Surrogate-model predictions

Crystal & Theory & Remark & Ideal work of separation [J m⁻²] \\
\hline
P-3m1 Ag2F(10-10) on Pnnm PtGe2(110) & ML-r2SCAN+rVV10 & - & 1.6 \\
Al(001)/TaB(101) stack & ML-r2SCAN+rVV10 & this method has passed no lab check, and failed one on pairs that react & 3.1 \\
hexagonal Ti(0001) on top of L12 VRh3(110) & ML-r2SCAN+rVV10 & - & 5.6 \\
cubic BeSe(110) on top of rhombohedral Bi2Se3(0001) & ML-r2SCAN+rVV10 & - & 0.2 \\
tetragonal AlGaAs2(001) [zincblende (100)] on top of orthorhombic Sb2Se3(100) & ML-r2SCAN+rVV10 & - & 0.4 \\
hexagonal Nb5N6(10-10) on top of cubic LiBr(100) & ML-r2SCAN+rVV10 & this method failed a lab check: work of separation & 1 \\
hexagonal CuAlO2(10-10) on top of cubic RbAu(100) & ML-r2SCAN+rVV10 & - & 0.7 \\
rock-salt ThP(100) on top of TiO2(100) [P4_2/mnm] & ML-r2SCAN+rVV10 & this method failed a lab check: work of separation & 1.4 \\